Approximate values from a learned model for materials that may not exist (not calculations):

Crystal; Symmetry; Case; Functional; Remark; Result
a-ZrO1.22N0.52 on Ge; -; -; ML-r²SCAN with hybrid band edges; "a learned potential made the glass; this method failed a lab check"; CBO (insulator relative to the semiconductor) 1.42 eV
Lu2SnC; R-3m; (10-11) surface; ML-DFT (r2SCAN); -; γ_surf 1.37 J/m^2
amorphous SiO2/HfO2 with an oxide layer of 50% Al and 50% Ta; -; -; ML-DFT (r2SCAN); "a learned potential made the glass; this method failed a lab check; the HfO2 is largely crystalline"; threshold voltage shift 0.065 V
a-Nd0.7La0.3O1.09N0.27 on GaN; -; -; ML-r²SCAN with hybrid band edges; "a learned potential made the glass; this method failed a lab check; 4f levels left out"; CBO (insulator relative to the semiconductor) 0.78 eV
InxGa1−xP (x = 0.5)/In0.0625Al0.25Ga0.6875As heterojunction, coherently strained to (001)-oriented In0.25Ga0.75As; -; -; ML-HSE06 + SOC; this method failed a lab check; CBO (second layer relative to the first layer) -0.07 eV
Cs3AsS3 (100); Pbam, No. 55; from the bulk band edges; ML-r²SCAN+rVV10; -; E_vac − E_VBM 3.59 eV
Hf2Sn (201); Pnma, No. 62; -; ML-DFT (r2SCAN); -; electron work function 4.06 eV
a-In18Ge58Te24; -; -; ML-r²SCAN+rVV10; a learned potential made the glass; E_form 0.03 eV/atom
KTlTi2V2O10; Pna21, No. 33; -; ML-r²SCAN+U; -; formation energy -2.62 eV/atom
ordered Ba0.75SrCa0.25GeS4; P4/mmm, No. 123; -; ML-hybrid DFT (HSE06); -; predicted energy band gap 3.01 eV
NbIr3/GaAs(001); -; -; ML-r²SCAN with HSE06 band edges; this method failed a lab check; Schottky barrier height for electrons 0.58 eV
BeAl2C2 (11-20); R3m, No. 160; -; ML-DFT (r2SCAN); -; E_vac − E_VBM 4.77 eV
Sm2O2(CO3); P-1; -; ML-r²SCANh; 4f levels left out; predicted energy band gap 5.76 eV
Cmcm TaB(010) on Cmmm Pt5B6(010); -; -; ML-r²SCAN+rVV10; this method failed a lab check; work of separation per unit area 4.76 J/m^2
MgGeP2(101) on top of TiO2(101) (I41/amd); -; -; ML-r²SCAN+rVV10; this method failed a lab check; work of separation per unit area 0.91 J/m^2
monolayer HfS2 supported on Td-WTe2; -; -; ML-r²SCAN+rVV10; -; unrelaxed work of adhesion 0.25 J/m^2
Hf6Zn5InN4; P6mm, No. 183; -; ML-r²SCAN, quasi-harmonic to first order; -; r2SCAN-calculated average linear thermal expansivity at room temperature 9.6 ppm/°C
Cu2CdGeS2Se2; C2, No. 5; 300 K; ML-r²SCAN+rVV10; -; monoisotopic lattice thermal conductivity 3.7 W/m-K
amorphous 72.1HfO2·16.3Ta2O5·11.6TiO2; -; -; ML-r²SCAN with HSE06's shift; "a learned potential made the glass; this method failed a lab check"; predicted Tauc-plot optical bandgap 4.52 eV
a-Si0.82B0.18O1.015N0.596; -; -; ML-r²SCAN+rVV10; a learned potential made the glass; mass per unit volume 2.45 g/cm3
Ti3V2ZnO; Fd-3m; (111) surface; ML-DFT (r2SCAN); -; γ_surf 2.09 J/m^2
ScAlN2(110) [wurtzite (10-10)] on top of tetragonal ZrO2(100); -; -; ML-r²SCAN+rVV10; this method failed a lab check; work of separation per unit area 2.35 J/m^2
amorphous PbO2 on GaAs; -; -; ML-r²SCAN with hybrid band edges; "a learned potential made the glass; this method failed a lab check"; CBO (insulator relative to the semiconductor) 0.29 eV
FePd(101)/SrAgP(0001); -; -; ML-r²SCAN+rVV10 with HSE06 band edges; this method failed a lab check; Schottky barrier height for electrons 0.95 eV